Calculated results with some random noise added

compound  space group  system  functional  remark  result
β-Ga2O3  -  Ti–H defect pair (Ti_Ga–H_i)  approximate HSE06  -  binding energy (positive if they attract) (Fermi level at mid-gap) -0.58 eV
wurtzite AlN  -  B–Zr defect pair (B_Al–Zr_Al)  approximate HSE06  -  binding energy (positive if they attract) (B_Al(0) + Zr_Al(-1) → B_Al–Zr_Al(-1)) 0.64 eV
ZnTe  F-43m  interstitial Zr diffusion, zinc-blende, q=+2, unpaired electrons: 2  approximate r2SCAN  The search reached its limit of time before it had tried every likely hop, so a lower path is likelier than usual; If the spin changes on the way, to 0 unpaired electrons, the barrier in r2SCAN could be as low as 1.25 eV  migration barrier (in all three dimensions) 2.11 eV
sapphire (Al2O3)  -  Ca–Si defect pair (Ca_Al–Si_Al)  approximate HSE06  -  binding energy (positive if they attract) (Fermi level at mid-gap) 0.45 eV
HfO2  Pca2_1  N–Ta defect pair (N_O–Ta_Hf)  approximate HSE06  some electrons of N_O–Ta_Hf(-3) may be the host's own; some electrons of N_O–Ta_Hf(-4) may be the host's own  transition level above valence band (-3/-4) 5.55 eV
wurtzite GaN  P6_3mc  P–Sc defect pair (P_N–Sc_Ga)  approximate HSE06  -  binding energy (positive if they attract) (P_N(0) + Sc_Ga(0) → P_N–Sc_Ga(0)) -0.17 eV
monoclinic ZrO2  -  Nb–vacancy defect pair (Nb_Zr–V_Zr)  approximate HSE06  the host may rearrange around Nb_Zr–v_Zr(+1); the host may rearrange around v_Zr(0); v_Zr can rearrange into a lower defect  binding energy (positive if they attract) (Nb_Zr(+1) + v_Zr(0) → Nb_Zr–v_Zr(+1)) 0.37 eV
β-Si3N4  P63/m  C on Si's site next to a vacancy of N  approximate HSE06  C_Si–v_N(-3) can rearrange into a lower defect; C_Si–v_N can rearrange into a lower defect  transition level above valence band (-2/-3) 4.9 eV